Task: estimate the ML model of the study of adsorption in HSE06 (starting from r2SCAN's structures) result for Bi3S4(110) [I-43d].
Answer: HSE06 adsorption energy of H -0.26 eV

Task: estimate the ML-RPBE result for NbVB2(102) [Pmc21].
Answer: E_ads(H) from RPBE -0.79 eV

Q: What does ML-RPBE give for the (112) surface of SrLa2YIr [P4/mmm]?
A: The ΔE_ads(NH2) at the RPBE level is -1.21 eV.

Q: What does an ML model of the study of adsorption in HSE06+D4 (starting from r2SCAN+rVV10's structures) give for the (010) surface of Nb2CoCuSn2 [Pmc21]?
A: The ΔE_ads of H (HSE06-D4) is -1.02 eV.

Q: What does ML-r2SCAN meta-GGA give for Sc2RhGe2(211) [P4/mbm]?
A: The CO adsorption energy (r2SCAN) is -2.14 eV.

Task: estimate the ML-RPBE result for the (101) surface of MnCu6Y6 [Immm].
Answer: E_ads(N) from RPBE -1.88 eV

Task: estimate the ML model of the study of adsorption in HSE06+D4 (starting from r2SCAN's structures) result for Ti5O2N3(0001) [R-3m].
Answer: energy of adsorption of CO from the D4-corrected HSE06 hybrid functional -2.20 eV

Q: What does ML-r2SCAN meta-GGA give for Ti6AlP2(21-30) [P-62m]?
A: The meta-GGA (r2SCAN) adsorption energy for *Cl is -3.23 eV.

Task: estimate the ML model of the study of adsorption in HSE06+D4 (starting from r2SCAN's structures) result for Pd3Cu3Ga2(201) [P-4m2].
Answer: energy of adsorption of CO from the D4-corrected HSE06 hybrid functional -1.24 eV

Task: estimate the ML model of the study of adsorption in HSE06+D4 (starting from r2SCAN's structures) result for BaMg5Ga2(100) [Immm].
Answer: ΔE_ads of N (HSE06-D4) -0.86 eV

Q: What does ML-RPBE give for ZrIr(101) [P4/mmm]?
A: The E_ads(H) from RPBE is -0.57 eV.

Q: What does ML-RPBE give for the (111) surface of Y2MgMnO6 [P21/c]?
A: The E_ads(O) from RPBE is 1.74 eV.